Neural-network predictions for known or invented materials (not simulated directly)

compound & symmetry & functional & result \\
\hline
rhombohedral TaTiC$_{2}$ & R$\bar{3}$m & ML-r2SCAN, quasi-harmonic to first order & r²SCAN orientation-averaged coefficient of linear thermal expansion at room temperature 5.8 10⁻⁶/K \\
rhombohedral Sr$_{2}$YSi$_{4}$Os$_{2}$ & R$\bar{3}$m & ML-r2SCAN, quasi-harmonic to first order & r²SCAN orientation-averaged coefficient of linear thermal expansion at room temperature 8.6 10⁻⁶/K \\
monoclinic C$_{8}$H$_{7}$IO & Cc & ML-r2SCAN, quasi-harmonic to first order & r²SCAN orientation-averaged coefficient of linear thermal expansion at room temperature 22.0 10⁻⁶/K \\
orthorhombic MgBe$_{2}$O$_{3}$ & Imm2 & ML-r²SCAN & mean linear CTE at room temperature 5.4 10⁻⁶/K \\
TiCrGeC & P-3m1 & ML-r²SCAN & mean linear CTE at room temperature 8.7 10⁻⁶/K \\
tetragonal Pd$_{4}$Se & P$\bar{4}$2$_{1}$c & ML-r²SCAN & mean linear CTE at room temperature 14.5 10⁻⁶/K \\
hexagonal NiHg & P6$_{3}$/mmc & ML-r2SCAN, quasi-harmonic to first order & r²SCAN orientation-averaged coefficient of linear thermal expansion at room temperature 19.5 10⁻⁶/K \\
CaGe(PSe4)2 & C2/c & ML-r²SCAN & mean linear CTE at room temperature 18.3 10⁻⁶/K \\